Surrogate-model predictions

Q: What does ML-predicted HSE06 give for Be on Si's site next to interstitial vanadium (V, which isn't a vacancy) in β-Si3N4 [P63/m] (remark: shallow levels aren't counted)?
A: The (0/-1) defect level above the top of the valence band is 3.6 eV.